Estimates, from a fitted model

# ML-estimated bandgap [eV]; ML-estimated Debye temperature θ_D [kelvins]; ML-estimated melting point T_m [K]
rhombohedral Ir1.2Ga1.8S8 (R-3, No. 148), 1.93 302 1100
Ge0.41Sn0.59Sb4Te7, 0.36 170 800
Al0.75Ga0.25F3, 10.32 575 1100
Cu2ZnSnS3.3Se0.7, 1.44 293 1200
H2S0.99Se0.01, 4.88 225 290
GeS0.16Se0.84, 1.23 229 860
AgB6P, 2.41 742 1800
K2PdBr3.68Cl0.32, 1.75 152 730
Ba7ZrCu3As6O27, 2.82 317 1600
K3Ta2AsSe10.25S0.75, 1.56 165 910
Cl4Sn, 4.64 135 290
NaInS0.16Te1.84, 1.59 157 940
KNdSnSe4, 1.93 166 1200
Ba3.9Eu0.1InAgSe6, 2.17 195 1500
orthorhombic K2NaIBr2 (Pnma, No. 62), 5.77 164 830
Bi13S17Cl3, 1.17 186 1000